Estimated by a model fitted to DFT

{"formula": "monoclinic HfO2", "case": "Fe_i defect next to the O interstitial", "xc": "ML-estimated HSE06", "binding energy evaluated at the conduction band's bottom [eV]": -0.05}